Predictions of a model fitted to DFT for materials that may not exist (not first-principles results)

Calculations on Re2SeS3 (space group Imm2) with ML-HSE06 yield a predicted E_gap of 1.14 eV.

Calculations on Na2TeO4 (space group Fddd) with ML-HSE06 with spin-orbit coupling yield a predicted E_gap of 4.40 eV.

With ML-HSE06, we obtain for Mn8TaTe7Se32 (space group C2/m) a predicted E_gap of 0.00 eV.

With ML-HSE06, we obtain for GdSc2ZnGa6Cu (space group Pmm2) a predicted E_gap of 0.00 eV.

With ML-HSE06, we obtain for F2Ru5GeB2 (space group P4/mbm) a predicted E_gap of 0.00 eV.

With ML-HSE06, we obtain for Mn2GaMo3O9 (space group P-1) a predicted E_gap of 2.03 eV.

Calculations on Mn2As3S6O6 (space group P1) with ML-HSE06 yield a predicted E_gap of 1.54 eV.

Calculations on Zn8Cd3Si5N14 (space group Pna21) with ML-GW (G₀W₀@r2SCAN) yield a predicted E_gap of 3.15 eV.